Learned estimates of DFT results for known or invented materials (not simulated directly):

ML-r²SCAN+rVV10 gives P63/mmc Cr2AlC(0001) on F-43m CdS(110) (remark: this method failed a lab check) an interfacial work of separation of 2.52 J/m².
ML-r²SCAN+rVV10 predicts that RuO2(100) [P42/mnm]/Cu(100) [Fm-3m] (remark: this method failed a lab check) has an interfacial work of separation of 1.92 J/m².
ML-r²SCAN+rVV10 gives Sm(0001) [P63/mmc]/Li2S(110) [Fm-3m] (remark: this method failed a lab check) an interfacial work of separation of 1.01 J/m².
ML-r²SCAN+rVV10 gives HfSiS(001) [P4/nmm]/KF(100) [Fm-3m] (remark: this method failed a lab check) an interfacial work of separation of 0.22 J/m².
ML-r²SCAN+rVV10 predicts that YScO3(100) [Pnma]/TiO2(110) [P42/mnm], lattice match 2 (remark: this method failed a lab check) has an interfacial work of separation of 1.52 J/m².
ML-r²SCAN+rVV10 predicts that Pm-3m HoMg(100) on P63/mmc Ru(10-11) (remark: this method failed a lab check) has an interfacial work of separation of 4.04 J/m².
ML-r²SCAN+rVV10 gives Na(110) [Im-3m]/AgCd2GaS4(010) [Pmn21] (remark: this method failed a lab check) an interfacial work of separation of 0.93 J/m².
ML-r²SCAN+rVV10 predicts that HfRu(111) [Pm-3m]/PbZrO3(001) [Pbam] (remark: this method failed a lab check) has an interfacial work of separation of 2.78 J/m².